Machine-learning estimates, not calculations

When TiN(001)/AlN(10−10) is calculated with estimated r2SCAN+rVV10 (remark: this method failed its lab check), the work of separation is 1.62 J/m². When Cu₆Sn₅(100) [C2/c] on top of InP(110) [F-43m] is calculated with estimated r2SCAN+rVV10 (remark: this method failed a lab check: work of separation), the work of separation is 1.3 J/m². We ran estimated r2SCAN+rVV10 on BaSnO₃(100) [Pm-3m] on top of MgSiAs₂(001) [I-42d] and found that its work of separation is 1.74 J/m². We ran estimated r2SCAN+rVV10 on Pnma Cr3C(010) on Pm-3m MgPd(111) and found that its work of separation is 3.87 J/m². When P-3m1 BaMg2Sb2(0001) on Pnma SnSe(100) is calculated with estimated r2SCAN+rVV10, the work of separation is 0.6 J/m². We ran estimated r2SCAN+rVV10 on La₃TaO₇(110) [Cmcm] on top of BaAgP(0001) [P6₃/mmc] and found that its work of separation is 1.9 J/m². We ran estimated r2SCAN+rVV10 on Pt₂Te₃(0001) [R-3m] on top of PrCd(100) [Pm-3m] and found that its work of separation is 1.77 J/m². When YPt₃(110) [Pm-3m] on top of TmMg(100) [Pm-3m] is calculated with estimated r2SCAN+rVV10, the work of separation is 4.57 J/m². We ran estimated r2SCAN+rVV10 on Pmmn Ag3Sn(100) on P312 SrGeTeO6(0001) (remark: this method failed a lab check: work of separation) and found that its work of separation is 0.59 J/m². When FePt(100) [P4/mmm] on top of CaCd₂Sb₂(01-11) [P-3m1] is calculated with estimated r2SCAN+rVV10 (remark: this method failed a lab check: work of separation), the work of separation is 2.34 J/m². When Fd-3m NdPt2(111) on P63/mmc LiO(0001) is calculated with estimated r2SCAN+rVV10 (remark: this method failed a lab check: work of separation), the work of separation is 4.17 J/m². When PdCoO₂(01-12) [R-3m] on top of NaBr(100) [Fm-3m] is calculated with estimated r2SCAN+rVV10 (remark: this method failed a lab check: work of separation), the work of separation is 0.52 J/m². We ran estimated r2SCAN+rVV10 on Cmcm ZrSi2(010) on I-42d AgInTe2(110) (remark: this method failed a lab check: work of separation) and found that its work of separation is 1.71 J/m². When HoTl(100) [Pm-3m] on top of NbC(100) [Fm-3m] is calculated with estimated r2SCAN+rVV10, the work of separation is 2.57 J/m². We ran estimated r2SCAN+rVV10 on Ti₂GaC(0001) [P6₃/mmc] on top of YB₁₂(111) [Fm-3m] and found that its work of separation is 8.46 J/m². When ZnCl₂(100) [Pna2₁] on top of KMgF₃(100) [Pm-3m] is calculated with estimated r2SCAN+rVV10, the work of separation is 0.46 J/m². When TaP(001) [I4₁md] on top of NbGe₂(10-10) [P6₂22] is calculated with estimated r2SCAN+rVV10, the work of separation is 4.27 J/m². When IrSi(101) [Pnma] on top of TaNi₃(001) [Pmmn] is calculated with estimated r2SCAN+rVV10, the work of separation is 4.15 J/m². We ran estimated r2SCAN+rVV10 on W(110) on MoN(10−10) (δ-MoN structure) (remark: this method has passed no lab check, and failed one on pairs that react) and found that its work of separation is 4.11 J/m². We ran estimated r2SCAN+rVV10 on V₂AlC(0001) [P6₃/mmc] on top of TaB₂(10-11) [P6/mmm] and found that its work of separation is 4.62 J/m². When TiTc(111) [Pm-3m] on top of Cu(100) [Fm-3m] is calculated with estimated r2SCAN+rVV10, the work of separation is 3.37 J/m². We ran estimated r2SCAN+rVV10 on Cu₂SnTe₃(010) [Imm2] on top of SmRh(100) [Pm-3m] and found that its work of separation is 2.25 J/m². When CuSe₂(101) [Pnnm] on top of VN(100) [Fm-3m] is calculated with estimated r2SCAN+rVV10, the work of separation is 1.2 J/m². When YNi₂(110) [Fd-3m] on top of Fe₃Al₂Si₄(010) [Cmcm] is calculated with estimated r2SCAN+rVV10, the work of separation is 4.09 J/m². When NbRuSb(110) [F-43m] on top of MgSc₂S₄(110) [Fd-3m] is calculated with estimated r2SCAN+rVV10, the work of separation is 1.54 J/m². When Fm-3m Ag(111) on Fm-3m Cs2GeF6(111) is calculated with estimated r2SCAN+rVV10 (remark: this method failed a lab check: work of separation), the work of separation is 0.25 J/m². We ran estimated r2SCAN+rVV10 on Sc(0001)/corundum-structured In₂O₃(11−20) (remark: this method failed a lab check: a work of adhesion's change between two substrates) and found that its work of separation is 5.75 J/m². When Nb(100) [Im-3m] on top of HgPo(100) [Fm-3m] is calculated with estimated r2SCAN+rVV10, the work of separation is 2.74 J/m². We ran estimated r2SCAN+rVV10 on ThRh₃(111) [Pm-3m] on top of BaMg₂Bi₂(0001) [P-3m1] (remark: this method failed a lab check: work of separation) and found that its work of separation is 1.95 J/m². When ScRh₃(110) [Pm-3m] on top of VIr₃(100) [Pm-3m] is calculated with estimated r2SCAN+rVV10, the work of separation is 5.51 J/m². When Pt₂B(0001) [P6₃/mmc] on top of MnAs(10-10) [P6₃/mmc] is calculated with estimated r2SCAN+rVV10, the work of separation is 2.23 J/m². We ran estimated r2SCAN+rVV10 on Ni₃Ge(110) [Pm-3m] on top of AlSb(110) [F-43m] (remark: this method failed a lab check: work of separation) and found that its work of separation is 3.03 J/m².